Estimated by a model fitted to DFT

Crystal	Functional	Remark	Interfacial work of separation [J/m^2]
Fm-3m Au(111) on a P2<sub>1</sub>/c Ba<sub>2</sub>TiO<sub>4</sub>(001) substrate	ML-estimated r2SCAN+rVV10	this method failed a lab check: work of separation	0.7
F-43m GaP(110) on Pnma CaTiO3(001)	ML-estimated r2SCAN+rVV10	-	1.2
P6/mmm YGa<sub>2</sub>(10-11) on a Cmcm ZrSi(001) substrate	ML-estimated r2SCAN+rVV10	-	2.06
Cmcm YGe<sub>3</sub>(010) on a Pm-3m MgPd(111) substrate	ML-estimated r2SCAN+rVV10	-	2.92
LiCoO2(0001) grown on BaMg2Bi2(0001)	ML-estimated r2SCAN+rVV10	-	1.32
Im-3m Cr(111) on Im-3m Mo(110)	ML-estimated r2SCAN+rVV10	-	4.37
film of Ce(111) on tetragonal zirconia-type HfO<sub>2</sub>(001)	ML-estimated r2SCAN+rVV10	this method failed a lab check: a work of adhesion's change between two substrates	1.91
P21/m HfSe3(001) on P63mc ZnO(11-20)	ML-estimated r2SCAN+rVV10	-	0.44
P63/mmc V2GaC(10-10) on F-43m NiMnSb(110)	ML-estimated r2SCAN+rVV10	-	1.84
I4<sub>1</sub>/amd Sn(100) on a Pm-3m Sc<sub>3</sub>InN(110) substrate	ML-estimated r2SCAN+rVV10	-	1.95
Pmmn Ag<sub>3</sub>Sn(001) on an Im-3m Mo(100) substrate	ML-estimated r2SCAN+rVV10	-	3.31
I4/mcm Ta<sub>2</sub>Si(211) on a R-3m PtTe(0001) substrate	ML-estimated r2SCAN+rVV10	-	1.72